Estimates from a network trained on simulations for possibly hypothetical materials (not first-principles results).

| Compound | Method | Remark | Electron barrier [eV] |
|---|---|---|---|
| ScGa2/Ge(110) stack | ML-r²SCAN with HSE06 band edges | this method failed a lab check | 0.4 |
| PdIn on diamond(111) | ML-r²SCAN with HSE06 band edges | this method failed a lab check | 4.1 |
| Ca5Si3/diamond(100) stack | ML-r²SCAN with HSE06 band edges | this method failed a lab check | 4.2 |
| AuIn2/InAlP2(001) stack | ML-r²SCAN with HSE06 band edges | this method failed a lab check | 1.3 |
| Ag3Sb/Ge(111) stack | ML-r²SCAN with HSE06 band edges | this method failed a lab check | 0.6 |
| ScIr2/Si(100) stack, with interfacial Y | ML-r²SCAN with HSE06 band edges | this method failed a lab check | 0.4 |
| HfGe2/6H-SiC(000-1) stack | ML-r²SCAN with HSE06 band edges | this method failed a lab check | 1.3 |
| NbNi3/GaN(000-1) stack | ML-r²SCAN with HSE06 band edges | this method failed a lab check | 1.0 |
| CuTe/ZnTe(001) stack | ML-r²SCAN with HSE06 band edges | this method failed a lab check | 1.6 |
| InP3/Ge(110) stack | ML-r²SCAN with HSE06 band edges | this method failed a lab check | 0.5 |
| Zr3Si2 on InP(001) | ML-r²SCAN with HSE06 band edges | this method failed a lab check | 0.4 |
| Lu/AlN(10-10) stack | ML-r²SCAN with HSE06 band edges | this method failed a lab check | 2.4 |
| V4As3 on GaN(0001) | ML-r²SCAN with HSE06 band edges | this method failed a lab check | 0.8 |
| LaSi/In2AsP(001) stack | ML-r²SCAN with HSE06 band edges | this method failed a lab check | -0.3 |
| Cr3Ga on AlGaSb2(001) | ML-r²SCAN with HSE06 band edges | this method failed a lab check | 0.5 |
| Rh2Ge/Si(111) stack, with interfacial Y | ML-r²SCAN with HSE06 band edges | this method failed a lab check | 0.5 |